Estimates for ideal, clean interfaces

{"compound": "monoclinic Ca3WO6(10-1) covered by hexagonal AlTi4N3(0001)", "method": "ML-estimated r2SCAN+rVV10", "remark": "this method failed a lab check: work of separation", "ideal work of separation [J/m2]": 2.94}
{"compound": "orthorhombic SiSe2(010) covered by tetragonal ZrH2(101)", "method": "ML-estimated r2SCAN+rVV10", "remark": "this method failed a lab check: work of separation", "ideal work of separation [J/m2]": 0.57}
{"compound": "tetragonal Ta2B(001) covered by tetragonal In(101)", "method": "ML-estimated r2SCAN+rVV10", "ideal work of separation [J/m2]": 2.68}
{"compound": "trigonal BaMg2P2(0001) covered by cubic BaS(100)", "method": "ML-estimated r2SCAN+rVV10", "ideal work of separation [J/m2]": 0.59}
{"compound": "cubic Ge(111) covered by orthorhombic Cu3Sn(100)", "method": "ML-estimated r2SCAN+rVV10", "remark": "this method failed a lab check: work of separation", "ideal work of separation [J/m2]": 1.7}
{"compound": "Pb(001) on a CaWO4(001) substrate", "method": "ML-estimated r2SCAN+rVV10", "remark": "this method failed a lab check: a work of adhesion's change between two substrates", "ideal work of separation [J/m2]": 0.33}
{"compound": "cubic CsPbBr3(100) covered by hexagonal YCu5(0001)", "method": "ML-estimated r2SCAN+rVV10", "remark": "this method failed a lab check: work of separation", "ideal work of separation [J/m2]": 1.19}
{"compound": "Ta(110) on Mo-ended SrMoO3(001) (cubic perovskite structure)", "method": "ML-estimated r2SCAN+rVV10", "remark": "this method has passed no lab check, and failed one on pairs that react", "ideal work of separation [J/m2]": 3.68}
{"compound": "Pm-3m LaCd(110) on P-62m TaN(10-11)", "method": "ML-estimated r2SCAN+rVV10", "ideal work of separation [J/m2]": 2.79}
{"compound": "orthorhombic ZrO2(100) covered by hexagonal ScB2(11-20)", "method": "ML-estimated r2SCAN+rVV10", "remark": "this method failed a lab check: work of separation", "ideal work of separation [J/m2]": 1.99}
{"compound": "P63/mcm Ta5N6(0001) on Fm-3m Co2MnSi(111)", "method": "ML-estimated r2SCAN+rVV10", "ideal work of separation [J/m2]": 3.11}
{"compound": "cubic Cu3TaSe4(110) covered by hexagonal Ti2InN(0001)", "method": "ML-estimated r2SCAN+rVV10", "remark": "this method failed a lab check: work of separation", "ideal work of separation [J/m2]": 2.01}